Ti3ZrC4 (P63/mmc), (10-10) surface / ML-DFT-PBEsol / work function φ 4.14 eV
orthorhombic Ti3B4 (001)/hexagonal CuAlO2 (10-10) / ML-r2SCAN+rVV10 (remark: this method failed a lab check) / work of separation W_sep 1.86 J/m2
a-Nd0.7Al0.3O1.5 gate dielectric on 4H-SiC / ML-r2SCAN with hybrid band edges (remark: a learned potential made the glass; this method failed a lab check; 4f levels left out) / band offset CBM(insulator) − CBM(semiconductor) 0.43 eV
SrCu2Se2 (Pnnm) / ML-DFT (r2SCAN) / E_form -0.99 eV/atom
Mg7InGa14Ag7Hg (P1) / ML-DFT-PBEsol / predicted E_gap 0.00 eV
monoclinic HfS3 (001) on orthorhombic LaScO3 (001), lattice match 2 / ML-r2SCAN+rVV10 with HSE06 band edges / band offset VBM(film) − VBM(substrate) -0.22 eV
Suzuki-type Na6CdCl8, lithium in an interstitial position (Li(i)) / ML-r2SCAN with HSE06 band edges (remark: further charges may be stable) / (+/0) charge transition level above the VBM 4.61 eV
YbPdGa2 (Cmcm) / ML-DFT (r2SCAN) / predicted E_gap 0.00 eV